ML-r²SCAN predicts that ZrCu$_6$Al$_6$ in Immm, orthorhombic has an unscreened Drude plasma energy of 5.02 eV. ML-r²SCAN gives Hf2O3 in R-3 an unscreened Drude plasma energy of 1.48 eV. ML-r²SCAN predicts that Nb$_3$MoFe$_2$ in P4/mmm, tetragonal has an unscreened Drude plasma energy of 4.29 eV. ML-r²SCAN gives BaAg$_2$In in R$\bar{3}$m, rhombohedral an unscreened Drude plasma energy of 5.00 eV. ML-r²SCAN predicts that Ca3CoAg2 in Cmmm has an unscreened Drude plasma energy of 3.83 eV. ML-r²SCAN gives SrRh$_2$Sn in Fm$\bar{3}$m, cubic an unscreened Drude plasma energy of 3.34 eV. ML-r²SCAN predicts that Fe3GePo in P-6m2 has an unscreened Drude plasma energy of 3.94 eV. ML-r²SCAN predicts that Y$_3$Co$_2$Ga$_9$ in P$\bar{1}$, triclinic has an unscreened Drude plasma energy of 2.38 eV. ML-r²SCAN gives Mn$_2$NbAl in P4/mmm, tetragonal an unscreened Drude plasma energy of 4.36 eV. ML-r²SCAN gives Sc$_5$Bi$_2$ in Pnma, orthorhombic an unscreened Drude plasma energy of 1.43 eV. ML-r²SCAN gives Zr2ZnAs in P21/m an unscreened Drude plasma energy of 3.49 eV. ML-r²SCAN+rVV10 predicts that BaPdBi in C2/m, monoclinic has an unscreened Drude plasma energy of 3.25 eV. ML-r²SCAN gives YIr2Zn7 in I4/mmm an unscreened Drude plasma energy of 4.88 eV. ML-r²SCAN predicts that Nb2Ir2Li in P4/mbm has an unscreened Drude plasma energy of 4.17 eV. ML-r²SCAN gives Ca6Si2Bi in Immm an unscreened Drude plasma energy of 1.53 eV. ML-r²SCAN gives Sr4Mg3Si4Pt8Au in I-4m2 an unscreened Drude plasma energy of 3.51 eV.